Learned estimates of DFT results for real and hypothetical materials:

With ML-r2SCAN with hybrid band edges, we obtain for amorphous Sc0.5Ta0.5O1.5N0.17 on GaN (remark: a learned potential made the glass; this method failed a lab check) a conduction band offset (barrier for electrons) of 1.24 eV.